Machine-learning estimates, not calculations

| Crystal | Space group | Case | Theory | Remark | Result |
|---|---|---|---|---|---|
| GaP | - | fluorine interstitial next to a beryllium substitutional on gallium (F_i–Be_Ga) | ML-hybrid DFT (HSE06) | shallow levels aren't counted | transition level below conduction band (0/-2) 1.16 eV |
| bixbyite In2O3 | - | lutetium substitutional on indium next to a gallium substitutional on indium (Lu_In–Ga_In) | ML-estimated hybrid DFT (HSE06) | shallow levels aren't counted | transition level below conduction band (+1/0) 2.25 eV |
| theta-Al2O3 | C2/m | C on Al's site next to F on O's site | ML-hybrid DFT (HSE06) | shallow levels aren't counted | transition level below conduction band (0/-2) 1.19 eV |
| wurtzite BeO | - | beryllium interstitial next to a nitrogen substitutional on oxygen (Be_i–N_O) | ML-predicted hybrid DFT (HSE06) | shallow levels aren't counted | transition level below conduction band (+2/+1) 9.3 eV |
| monoclinic HfO2 | P21/c | I on O's site next to Ti on Hf's site | surrogate hybrid DFT (HSE06) | shallow levels aren't counted | transition level below conduction band (+5/+3) 5.13 eV |
| MgO | Fm-3m | Ti on Mg's site next to interstitial Be | surrogate hybrid DFT (HSE06) | shallow levels aren't counted | transition level below conduction band (+3/+2) 3.1 eV |
| 3C-SiC | F-43m | interstitial Cl next to interstitial Fe | surrogate hybrid DFT (HSE06) | shallow levels aren't counted | transition level below conduction band (+3/+2) 2.18 eV |
| alpha-quartz SiO2 | - | sodium interstitial next to a phosphorus substitutional on silicon (Na_i–P_Si) | ML-hybrid DFT (HSE06) | shallow levels aren't counted | transition level below conduction band (+2/0) 3.39 eV |
| 2H-WSe2 | P63/mmc | Sb on W's site next to Ti on W's site | estimated hybrid DFT (HSE06) | shallow levels aren't counted | transition level below conduction band (-1/-2) 0.84 eV |
| AlN | - | tin substitutional on aluminum next to a silicon substitutional on aluminum (Sn_Al–Si_Al) | ML-predicted hybrid DFT (HSE06) | shallow levels aren't counted | transition level below conduction band (0/-2) 0.18 eV |
| GaN | - | chromium interstitial next to a strontium substitutional on gallium (Cr_i–Sr_Ga) | estimated hybrid DFT (HSE06) | shallow levels aren't counted | transition level below conduction band (+2/+1) 2.03 eV |
| Si | - | nickel interstitial next to the carbon interstitial (Ni_i–C_i) | ML-predicted hybrid DFT (HSE06) | shallow levels aren't counted | transition level below conduction band (0/-1) 0.16 eV |
| argutite (GeO2) | - | cobalt interstitial next to a beryllium substitutional on germanium (Co_i–Be_Ge) | surrogate hybrid DFT (HSE06) | shallow levels aren't counted | transition level below conduction band (+1/0) 2.21 eV |
| rutile TiO2 | - | rhenium substitutional on titanium next to an aluminum substitutional on titanium (Re_Ti–Al_Ti) | ML-hybrid DFT (HSE06) | shallow levels aren't counted | transition level below conduction band (+3/+2) 3.21 eV |
| cubic Y2O3 | - | cadmium substitutional on yttrium next to an arsenic substitutional on yttrium (Cd_Y–As_Y) | ML-hybrid DFT (HSE06) | shallow levels aren't counted | transition level below conduction band (+3/+2) 5.29 eV |
| tetragonal SrTiO3 | I4/mcm | W on Sr's site next to interstitial H | ML-hybrid DFT (HSE06) | shallow levels aren't counted | transition level below conduction band (+4/+3) 1.25 eV |